Rough figures, taken from calculations and perturbed at random

Crystal	Symmetry	System	Functional	Result
La2O3	-	Hf on the La site paired with a La vacancy, q = -2, hexagonal	approximate HSE06	energy barrier for diffusion (excluding formation) (within the (0 0 1) plane) 1.24 eV
HfSiO4	I41/amd	W migration by the interstitial mechanism, zircon-type, charge +6	approximate r2SCAN	long-range migration barrier (along [0 0 1]) 1.34 eV